Properties predicted by machine learning for possibly hypothetical materials (not calculations):

With ML-DFT (r2SCAN), we obtain for Zr2FePt3 [R-3m] a formation enthalpy of -0.85 eV atom⁻¹.